Neural-network predictions for possibly hypothetical materials (not calculations).

* TiMn6Al5 in No. 71: ML-DFT-r2SCAN estimated band-gap energy 0.00 eV
* Cs3Bi10Te12Cl15O31 in No. 2: ML-r²SCAN+rVV10 estimated band-gap energy 3.15 eV
* Sr2MgSb2 in No. 36: ML-r²SCAN+rVV10 estimated band-gap energy 1.17 eV
* Rb4LiIn2AgI12 in No. 44: ML-r²SCAN+rVV10 estimated band-gap energy 1.60 eV
* SrLi4CoMo3F27 in No. 102: ML-r²SCAN+U estimated band-gap energy 2.36 eV
* Sr2Pd4RhSi3 in No. 115: ML-DFT-r2SCAN estimated band-gap energy 0.00 eV
* Na3PuO4(O2)2 in P21/c: ML-DFT-r2SCAN estimated band-gap energy 1.53 eV
* BaCaPr2Mg in No. 74: ML-DFT-r2SCAN (remark: 4f levels left out) estimated band-gap energy 0.00 eV